Estimates, from a fitted model

Table. ML-estimated energy gap [eV].
CuIn₀.₈Al₀.₂S₂, 1.70
Ba3Ag6Ge5Te2Se12, 1.46
CsLi₂Sb, 1.40
Ba₃Sc₂Ni₂S₂O₅, 1.58
Ga₂Ge₂Se₅, 1.75
AgErS₂, 2.50
Ba₄P₂(S₂O₇)₃, 6.14
orthorhombic Nd₃GeSe₆Cl (Pnma, no. 62), 1.92